At the ML-r²SCAN+rVV10 level, InS [P6₃/mmc, No. 194] shows a mean lattice thermal conductivity with one isotope of each element at 300 K by the Boltzmann equation in r2SCAN of 12 W/(m K). At the ML-r2SCAN level, RuPt on amorphous HfO2 (remark: a learned potential made the glass; this method failed a lab check) shows an effective work function of 4.8 eV.